Approximate values from a learned model (not simulated directly).

| compound | symmetry | method | elastic constant (C11) [GPa] |
|---|---|---|---|
| BaRu2Zn2B | P4/mmm | ML-r²SCAN | 248 |
| Ba3Au4Ga7 intermetallic | C2/m, no. 12 | ML-r²SCAN | 89 |